Estimates, from a fitted model

# ML-estimated band gap [electronvolts]; ML-estimated Debye characteristic temperature [K]; ML-estimated static dielectric constant; ML-estimated enthalpy of formation [eV atom⁻¹]
Ca3Si0.2Ge0.8O: 0.82 436 28 -1.7
TaSN: 1.50 326 24 -1.1
CsPb2Cl0.3Br4.7: 3.63 112 24 -1.3
AgAl0.9Ga0.1Te2: 2.10 185 9 -0.42
Cs1.4Rb0.6NaBiCl6: 3.28 166 10 -1.7
CsNi0.05Co0.95O2: 1.32 247 10 -1.5
Sb2Se2.8S0.2: 1.16 175 80 -0.26
Ba3Ho1.9Er0.1As4S16 (Pbcn): 2.41 229 12 -1.2
PtLiSb6: 0.32 221 35 -0.33
ZnYAs2O6: 4.23 340 10 -2.2
Ag2CdSnS4: 1.82 204 9 -0.43
Ga3Br8: 4.36 120 5.3 -1.1
RbZn3Sr2O8: 3.30 332 10 -1.8
CsLaCdSe3: 2.74 154 11 -1.6
Si0.7Sn0.3O2: 5.57 570 6.5 -2.8
SrLi4(LaO3)2: 5.21 460 21 -2.9
Na1.2Ag0.8Se: 1.63 224 12 -0.8
Cs2NaHoBr6: 5.52 146 7.5 -2.2
RbBaCO3F: 6.24 270 11 -2.6
Nd2W2O7: 0.41 410 21 -2.9
KYSiSe4: 2.72 196 11 -1.4
Ge0.22TePb0.78: 0.30 169 320 -0.32
Na6Si2S0.28Se6.72: 2.83 211 9 -1.1
K2Dy2P2S9: 3.09 231 10 -1.4